Surrogate-model predictions

ML-r²SCAN+rVV10 predicts that a Ru (0001)/TiRu (110) junction has a work of separation per unit area of 5.15 J m⁻². ML-r²SCAN+rVV10 predicts that a MgCu2 (111)/InF3 (01-12) junction (remark: this method failed a lab check: work of separation) has a work of separation per unit area of 2.27 J m⁻². ML-r²SCAN+rVV10 gives a Ru2Si (100)/Ni (100) junction a work of separation per unit area of 4.38 J m⁻². ML-r²SCAN+rVV10 predicts that an YPt3 (110)/YAg (110) junction has a work of separation per unit area of 4.21 J m⁻². ML-r²SCAN+rVV10 predicts that an Y2C (0001)/ErMg (110) junction has a work of separation per unit area of 1.91 J m⁻². ML-r²SCAN+rVV10 predicts that a VP (10-10)/RuTe2 (110) junction (remark: this method failed a lab check: work of separation) has a work of separation per unit area of 1.69 J m⁻². ML-r²SCAN+rVV10 predicts that Pm-3n Nb3Te(110) on P63/mmc SrIn2P2(0001) (remark: this method failed a lab check: work of separation) has a work of separation per unit area of 2.98 J m⁻². ML-r²SCAN+rVV10 gives a Na2Se (110)/Te3SeO8 (001) junction a work of separation per unit area of 0.43 J m⁻².